ML-r2SCAN+rVV10 gives orthorhombic Co5Se8 (cobalt selenide) (Fmmm, No. 69) a maximum on-site magnetic moment of 1.4 μ_B.